Machine-learning estimates, not calculations

We ran ML-r2SCAN+rVV10 on Ni(111) on Nb2C(01−12) (anti-CdI2 structure) (remark: this method has passed no lab check, and failed one on pairs that react) and found that its ideal work of separation (W_sep) is 3.77 J/m^2.
We ran ML-r2SCAN+rVV10 on a Ti₂O₃(0001)/PbCl₂(001) junction (remark: this method failed a lab check: work of separation) and found that its separation work is 1.01 J/m^2.